| crystal | theory | band offset VBM(film) − VBM(substrate) [eV] |
|---|---|---|
| orthorhombic lanthanum yttrium oxide (001) on top of tetragonal copper zinc germanium selenide (101) | ML-r²SCAN+rVV10 with HSE06 band edges | -2.08 |